Formula  Space group  Theory  Δn(589 nm)
C16H14N4O2Nb  P-1  ML-r2SCAN+rVV10 shifted to the HSE06 gap  0.58